Approximate values from a learned model for real and hypothetical materials

When the Cu_Si + Si_Cu antisite pair in Ba2CuSi2O7 (P-421m) (charge: 0) is calculated with ML-r²SCAN, the energy cost of swapping two nearby atoms is 2.2 eV. When the Sc_Co + Co_Sc antisite pair in Sc4Mg3Co intermetallic (P4/mmm) (charge: 0) is calculated with ML-r²SCAN, the energy cost of swapping two nearby atoms is 1.5 eV.